# Output of a DFT surrogate for real and hypothetical materials

Crystal  Space group  System  Functional  Isotope-pure κ$_{ph}$ at T = 300 K, averaged over directions (BTE, r2SCAN) [W/m·K]
AgIn$_{2}$AsSe$_{2}$  Cc  temperature: 300  ML-r2SCAN+rVV10  1.1
Rb$_{2}$SrTaO$_{3}$N  Pc  temperature: 300  ML-DFT-r2SCAN  1.0